Calculated results with some random noise added

- α-CaF2, F atom at an interstitial site beside O substituting for F: approximate HSE06 (remark: O_F–F_i(+2) has rearranged away from the named sites; the host may rearrange around O_F(+2)) binding energy associated with O_F(+2) + F_i(0) → O_F–F_i(+2) 1.58 eV
- monoclinic Ga2O3, nearest-neighbor pair of S substituting for O and Ge on the Ga site: approximate HSE06 energy lowering upon pairing, Ge_Ga(+1) + S_O(+2) → Ge_Ga–S_O(+3) -0.86 eV
- 4H-SiC, C_Si-N_C pair: approximate HSE06 E_C − ε(+1/0) 1.14 eV
- monoclinic HfO2 [P21/c], C on O's site next to Lu on Hf's site: approximate HSE06 pair binding energy (C_O(+3) + Lu_Hf(-1) → C_O–Lu_Hf(+2)) 1.23 eV